Provenance: each value below was estimated by a machine-learned model emulating the named method, and none was calculated or measured. Some random noise has been added.

Checked the ML-estimated r2SCAN+rVV10 work of separation (relaxed, with the impurity staying on whichever surface gives the lower energy) for Hf-ended orthorhombic perovskite-type SrHfO3(101) covered first with C at a coverage of 0.38 ML and then with TiN(001) (remark: this method failed a lab check: a work of adhesion's change between two substrates) and got 0.78 J/m2.
Entry for Ba(110) in contact with Zr-ended aluminium diboride-type ZrB2(0001) across an interface containing O at 1.33 monolayer coverage (remark: this method has passed no lab check, and failed one on pairs that react): ML-estimated r2SCAN+rVV10 relaxed adhesion energy (work per area to split the interface, minimized over which surface keeps the impurity) = 1.6 J/m².
In the ML-estimated r2SCAN description of fluorite-type ThO2(110) coated with TiN(001), with a sheet density of 1.1e15 B atoms per cm² at the boundary (remark: not checked against measurements), the impurity-modified work of separation is 0.76 J/m².
When the Os(0001)/TiO2(100) (rutile structure) junction incorporating a sheet density of 1.3e15 H atoms per cm² (remark: not checked against measurements) is treated with ML-estimated r2SCAN, the impurity-modified work of separation is 0.1 J/m².
Question: For the In(101)/Al2O3(100) (β-gallia structure) boundary decorated with a sheet density of 4.6e14 O atoms per cm² (remark: not checked against measurements), what is the work of adhesion (energy per area to part the interface into relaxed surfaces, leaving the impurity where the energy is lower) in ML-estimated r2SCAN? Answer: about 0.5 J/m2.
Our ML-estimated r2SCAN estimate of the relaxed work of separation for Nb(110)/Ti2N(111) (anti-rutile structure) with N at 0.75 monolayer coverage between film and substrate (remark: not checked against measurements) is 2.82 J/m2.
We report the ML-estimated r2SCAN relaxed adhesion energy (work per area to split the interface, minimized over which surface keeps the impurity) for Sn(100) bonded to antifluorite-type Li2O(111) with B impurities at 5.1e14 cm⁻² in between (remark: not checked against measurements) as 0.33 J/m².
The ML-estimated r2SCAN+rVV10 relaxed work of separation (impurity left on the energetically preferred surface) for the Mo(110)-on-Mo2C(101) (ζ-Fe2N structure) interface carrying a sheet density of 9.4e14 N atoms per cm² (remark: this method has passed no lab check, and failed one on pairs that react) is 3.7 J/m2.
The table lists the ML-estimated r2SCAN+rVV10 relaxed film-substrate work of separation for NiAl(110) on WSi2(001) (molybdenum disilicide structure) with N at 6.1 atoms per nm² between them (remark: this method has passed no lab check, and failed one on pairs that react) as 2.9 J/m².
Based on ML-estimated r2SCAN, the relaxed work of separation (cost per unit area of detaching the film, with the impurity on the more favourable face) for the CuPd(110)/spinel-type ZnGa2O4(001) interface after the addition of S at 2.9 atoms per nm² (remark: not checked against measurements) is estimated at 0.5 J/m2.
The ML-estimated r2SCAN result for the work of separation (relaxed separated slabs minus the joined interface, per unit area, with the impurity on its preferred side) of CaMoO4(112) (scheelite structure) coated with Ag(111), with 0.57 ML of C at the boundary (remark: not checked against measurements) is 0.0 J/m2.
Within ML-estimated r2SCAN, the work of separation (relaxed separated slabs minus the joined interface, per unit area, with the impurity on its preferred side) for Sn(100) bonded to TaN(10-10) (tungsten carbide structure) with B impurities at 7.9e14 cm⁻² in between (remark: not checked against measurements) comes to 1.00 J/m².
Result for In(101) deposited over 0.25 ML of S on Nb-ended aluminium diboride-type NbB2(0001) (remark: not checked against measurements), ML-estimated r2SCAN level, relaxed separation energy per unit area: 2.10 J/m².
For Cd(0001) in contact with FeSi-type CoSi(110) across an interface containing Ti at an areal density of 11.1 nm^-2 (remark: this method has passed no lab check, and failed one on pairs that react), the relaxed interfacial work of separation expected from ML-estimated r2SCAN+rVV10 is 2.1 J/m2.
